Machine-learning estimates, not calculations

Compound; Method; Remark; Work of separation [J/m²]
cubic YPd3(100) on top of MAX-phase Ti2GaN(0001); ML-estimated r2SCAN+rVV10; -; 4.68
rutile iridium oxide (100) on top of zircon-type hafnium silicate (101); ML-estimated r2SCAN+rVV10; this method failed a lab check: work of separation; 1.9
tetragonal manganese dioxide (101) on top of tetragonal copper gallium diselenide (101); ML-estimated r2SCAN+rVV10; -; 0.85
zircon-type gadolinium vanadate (110) on top of tetragonal scandium vanadate (100); ML-estimated r2SCAN+rVV10; -; 0.88
trigonal MgBe2N2(0001) on top of 2H-AgAlO2(11-20); ML-estimated r2SCAN+rVV10; -; 1.25
hexagonal cadmium sulfide (11-20) on top of cubic yttrium dititanate (110); ML-estimated r2SCAN+rVV10; -; 0.42
cubic LaPd3(100) on top of tetragonal dimolybdenum boride (001); ML-estimated r2SCAN+rVV10; -; 4.08
WC-type zirconium monotelluride (11-20) on top of tetragonal Na2HgO2(001); ML-estimated r2SCAN+rVV10; this method failed a lab check: work of separation; 1.3
hexagonal rhenium(10-11) on top of antifluorite potassium telluride (111); ML-estimated r2SCAN+rVV10; this method failed a lab check: work of separation; 0.85
tetragonal TiGa3(112) on top of hexagonal gallium nitride (11-20); ML-estimated r2SCAN+rVV10; this method failed a lab check: work of separation; 2.39
tetragonal cadmium germanium arsenide (100) on top of rhombohedral NaInSe2(10-14); ML-estimated r2SCAN+rVV10; -; 0.58
cubic cadmium fluoride (110) on top of tetragonal Ga2AsP(001) [zincblende (100)]; ML-estimated r2SCAN+rVV10; -; 1.42